Machine-learning estimates, not calculations

ZrIr3(110)/LaCuO3(10-14) by ML-estimated r²SCAN+rVV10 → W_sep 3.9 J/m^2
Bi(0001) on MoB2(01−12) (rhombohedral MoB2 structure) by ML-estimated r²SCAN+rVV10 (remark: this method has passed no lab check, and failed one on pairs that react) → W_sep 1.4 J/m^2
Cmcm YSi(001) on Cmcm Pd3S(001) by ML-estimated r²SCAN+rVV10 → W_sep 3.4 J/m^2
Ti2C(110)/Mo3B2(201) by ML-estimated r²SCAN+rVV10 → W_sep 4.3 J/m^2
P-3m1 PtTe2(0001) on Pm-3m VIr3(111) by ML-estimated r²SCAN+rVV10 → W_sep 2 J/m^2
Cmcm Zr3AlN(010) on Pa-3 CuS2(110) by ML-estimated r²SCAN+rVV10 → W_sep 5.3 J/m^2
fcc Co(100)/SiTe2(10-10) by ML-estimated r²SCAN+rVV10 → W_sep 2.6 J/m^2
Dy(10-10)/SrZnO2(001) by ML-estimated r²SCAN+rVV10 (remark: this method failed a lab check: work of separation) → W_sep 2.6 J/m^2
rhombohedral BaTiO3(11-20)/NaCl(100) by ML-estimated r²SCAN+rVV10 → W_sep 0.5 J/m^2
V3B4(112)/Ti5Si4(100) by ML-estimated r²SCAN+rVV10 → W_sep 3.9 J/m^2
PtSi(100)/ZrS(001) by ML-estimated r²SCAN+rVV10 → W_sep 1.7 J/m^2
Pnnm Pd2B(010) on Pm-3m KMgH3(110) by ML-estimated r²SCAN+rVV10 (remark: this method failed a lab check: work of separation) → W_sep 1.6 J/m^2